non-crystalline Ga₀.₇₄Mg₀.₂₆OxNy (N/(N+O) = 0.2); ML-DFT-r2SCAN (remark: a learned potential made the glass); ε_s 11.4
Sr3WO6 in R-3, Nb on W's site; ML-r²SCAN with HSE06 band edges (remark: further charges may be stable); acceptor ionization energy (0/-) 1.32 eV
Co₂Fe₄Li₃Na₃O₁₂ in No. 8; ML-DFT-r2SCAN; effective mass (holes) 4.8 m_0
Bi in No. 166, Al as a dilute alloying solute; ML-r²SCAN+rVV10; solution energy E_sol (elemental solute reference) 0.83 eV
Cu2MgIn2Se5 in Cm, (021) surface; ML-DFT-r2SCAN; surface energy per unit area 0.46 J m-2
Mg(0001)/SiSe₂(110) stack; ML-r²SCAN+rVV10 with HSE06 band edges (remark: this method failed a lab check); Schottky barrier to the conduction band 0.22 eV
non-crystalline As₃₁Ge₁₉Sb₅₀; ML-r²SCAN+rVV10 (remark: a learned potential made the glass); formation energy E_f 0.13 eV atom⁻¹
LiSn₂Ta₃O₁₂ in No. 164; ML-DFT-r2SCAN; high-frequency dielectric constant 4.31